Estimates, from a fitted model

Each compound, then its ML-estimated band gap [eV]
Ga1.98Cu0.02O3 4.8
SrAg2SnSe4 1.2
Cu2ZrSiSe6 1.5
Zn0.714Ga0.156Al0.039S 3.4
TaNaAs₄O₁₃ 4.2
SnS₁.₆₅Se₀.₃₅ 1.9
BiPdPr 0.11
La4Ge(SO)4 2.7
Cs₂SnSi₂Se₆ 2.2
InRbTe₂ 1.9
SnZr₀.₇₈Ti₀.₂₂Se₃ 0.9
Cs4Cd2Sb2Se7 2.2
Si0.7As0.3 (Fd-3m) 0.9
Eu0.8Pb0.2S 1.4
AlLi₃O₃ 7.2
Te₀.₉Se₀.₁ (P3₂21) 0.50
Ta₂ScKO₇ 4.2
Co₀.₇₅Pb₀.₂₅S 0.66
MoSe1.27S0.73 1.7
GaLa₃Te₆ 0.77
CuBaSbTe₃ 0.8
Ge₀.₇₅Sn₀.₂₅O₂ 4.2
In₂Sb₃H₂I₉O₂₈ 3.4
Ta₂PdS₄Se₂ 0.76